A fitted model's guesses for real and hypothetical materials

Crystal	Symmetry	Case	Theory	Remark	Result
PtK3H5	P4/mbm	-	ML-HSE06	-	electronic permittivity 2.95
GaRu10Rh	I-42m	-	ML-PBEsol	-	resistivity at 300 K 26.0 μΩ cm
Sc	P63/mmc	dilute W impurity	ML-r2SCAN	-	heat of solution from its element 1.30 eV
RbCsGeCl4	I4mm	-	ML-r2SCAN+rVV10	-	mean electron mass 0.34 electron masses
Tm(0001) [P63/mmc] on top of Si2CN4(100) [Aea2]	-	-	ML-r2SCAN+rVV10 with HSE06 band edges	this method failed a lab check; 4f levels left out	electron barrier 2.29 eV
a-La0.4Hf0.33Y0.27O1.665	-	-	ML-r2SCAN+rVV10	a learned potential made the glass	Young's modulus 104 GPa
MgZn2Ga3	Fddd	-	ML-r2SCAN	-	predicted band gap 0.00 eV
Hf3Si2 contact on F-terminated diamond(110)	-	-	ML-r2SCAN	-	interface energy -3.31 J/m²
junction between In0.75Ga0.25As0.5625P0.4375 and Ge, pseudomorphic on InP(001)	-	-	ML-HSE06 + spin-orbit coupling	this method failed a lab check	hole barrier from the first layer into the second -0.76 eV
junction between InxGa1−xAs (x = 0.25) and In0.25Al0.75As0.375P0.625, pseudomorphic on InP(001)	-	-	ML-HSE06 + spin-orbit coupling	this method failed a lab check	hole barrier from the first layer into the second 0.53 eV
Pm-3m YPd3(110) on Fm-3m Li2Se(111)	-	-	ML-r2SCAN+rVV10	this method failed a lab check	work of separation 1.21 J/m²
SrAg2SiS4	C2/m	-	ML-evGW0	-	predicted band gap 2.46 eV
Ru2SrSi2	I4/mmm	-	ML-r2SCAN	-	resistivity at 300 K 22.2 μΩ cm
Se	P3121	Cl on Se's site	ML-r2SCAN+rVV10 with HSE06 band edges	further charges may be stable	transition level above valence band (+1/0) 0.48 eV
Rh6AuIn5	Cmmm	-	ML-r2SCAN	-	shear modulus 70 GPa
GaLa/amorphous Al2O3 stack	-	-	ML-r2SCAN	a learned potential made the glass	unrelaxed work of separation 2.49 J/m²
Cs3AlGe2O7	C2/c	(11-1) surface	ML-r2SCAN	-	ionization potential 4.41 eV
B13As3	P3121	As_B–B_As double antisite, charge: 0	ML-r2SCAN	-	energy to exchange two nearby atoms 3.56 eV
Ac2O3	R-3c	(01-12) face	ML-r2SCAN	-	ionization potential 3.80 eV
Tl2GeSe4	P21/c	-	ML-r2SCAN+rVV10	-	energy of formation -0.38 eV per atom
film of NiAl(110) on YF3(001)	-	-	ML-r2SCAN+rVV10 with HSE06 band edges	-	electron barrier 3.84 eV
V2BCo	Cmcm	-	ML-r2SCAN	-	shear modulus 152 GPa
Ni4VZr	F-43m	Zr_Ni–Ni_Zr double antisite, charge: 0	ML-r2SCAN	-	energy to exchange two nearby atoms 1.80 eV
MnCa2I6	R-3	-	ML-r2SCAN+U+rVV10	without LO-TO splitting	top optical phonon 201 cm⁻¹
Mg6SbAs3	Ia-3	arsenic vacancy (VAs), growth conditions most conducive to defect formation	ML-r2SCAN+rVV10 with HSE06 band edges	further charges may be stable	formation energy with Fermi level in mid gap 1.43 eV
YBS3O12	C2/c	F on O's site, in the growth that favours it most	ML-r2SCAN with HSE06 band edges	further charges may be stable	formation energy with Fermi level in mid gap 1.28 eV
film of amorphous Ta0.5Ti0.5O1.64N0.41 on WS2 monolayer	-	-	ML-r2SCAN with hybrid band edges	a learned potential made the glass; this method failed a lab check	electron barrier 0.10 eV
a-Sc0.24As0.31Se0.45	-	-	ML-HSE06	a learned potential made the glass	predicted gap without tail states 2.27 eV
BaSc2F8	P1	-	ML-r2SCAN	-	hole mass 16.0 m_e
InHgLiSe3	Cm	-	ML-r2SCAN	-	electronic permittivity by r2SCAN 6.92
Zr2MoGe6	C222	Ge migration by the interstitial mechanism, path: the easiest	ML-r2SCAN on a learned potential's paths	-	migration barrier 0.27 eV
Hf15TaO32	P-4m2	-	ML-r2SCANh	-	energy of formation -3.78 eV per atom